Estimates, from a fitted model

Columns: ML-estimated energy gap [electronvolts]; ML-estimated static dielectric constant
FeSrCu<sub>2</sub>Se<sub>4</sub> 0.61, 14.8
(NH4)2LiCoF6 4.53, 5.5
CuLa<sub>2</sub>CsS<sub>4</sub> 2.18, 12.7
Zn<sub>4</sub>KSb<sub>3</sub> 0.39, 19.5
Hg<sub>1.94</sub>Zn<sub>0.06</sub>N<sub>6</sub> 3.34, 8.8
Fe2SeBr2O11 2.43, 9.8
In<sub>3</sub>RbTe<sub>5</sub> 1.48, 11.5
K<sub>9.97</sub>Tl<sub>0.03</sub>Zn<sub>4</sub>Ge<sub>4</sub>S<sub>17</sub> 3.22, 7.9
Pr<sub>2</sub>BaS<sub>4</sub> 2.72, 17.0
BaSiAg<sub>2</sub>S<sub>4</sub> 2.40, 11.1
Si2Mo(MnO2)6 3.53, 12.4
Sn<sub>7</sub>Sr<sub>10</sub>Cs<sub>3</sub>As<sub>15</sub> 0.67, 16.0
Be<sub>0.9</sub>Mg<sub>0.1</sub>Ag<sub>2</sub>SiS<sub>4</sub> [I-4] 3.47, 8.2
Zn<sub>0.73</sub>Mn<sub>0.27</sub>Ga<sub>2</sub>Se<sub>4</sub> 2.41, 10.1
EuTi0.98Nb0.02O3 1.37, 74
Bi<sub>4</sub>CoLiNaS<sub>8</sub> 0.85, 43.3
Dy2Sn4O11 3.94, 14.4
Pb<sub>0.9</sub>Sr<sub>0.1</sub>Se 0.43, 212
Tl0.64Rb0.36SnI3 1.87, 29.8
Ag<sub>9</sub>Cr<sub>3</sub>VZr<sub>4</sub>O<sub>24</sub> 1.80, 16.2
ZnS<sub>0.96</sub>O<sub>0.04</sub> 3.43, 8.5
WPtMgO<sub>6</sub> 2.31, 14.2
Bi<sub>0.9</sub>Dy<sub>0.1</sub>VO<sub>4</sub> 2.66, 32.8
Sr<sub>0.8462</sub>Ba<sub>0.1493</sub>Pr<sub>0.003</sub>ZrO<sub>3</sub> 5.43, 38.7
Cd<sub>0.8</sub>Zn<sub>0.2</sub>O<sub>0.96</sub>S<sub>0.04</sub> 2.54, 17.8
EuSm<sub>0.1</sub>Lu<sub>0.9</sub>O<sub>3</sub> 3.73, 20.0
Cs3Bi1.31Sb0.69Br9 2.42, 12.8
NiN<sub>6</sub> 3.22, 4.69
Tb<sub>4</sub>GeS<sub>4</sub>O<sub>4</sub> 2.62, 15.1
HgK<sub>2</sub>Se<sub>10</sub> 1.81, 13.7
CuGa<sub>0.28</sub>Cr<sub>0.72</sub>O<sub>2</sub> [R-3m] 2.97, 9.7
Mo<sub>0.73</sub>Sn<sub>0.27</sub>Se<sub>2</sub> 1.01, 15.5